Surrogate-model predictions

{"formula": "wurtzite GaN", "case": "nearest-neighbor Mg_Ga–Cuᵢ pair", "xc": "surrogate HSE06", "binding energy (positive if they attract) (Mg_Ga(-1) + Cu_i(+2) → Mg_Ga–Cu_i(+1)) [eV]": 1.43}
{"formula": "wurtzite ZnO", "sg": "P63mc", "case": "Na on Zn's site next to interstitial Fe", "xc": "ML-HSE06", "remark": "shallow levels aren't counted", "transition level below conduction band (+1/0) [eV]": 0.64}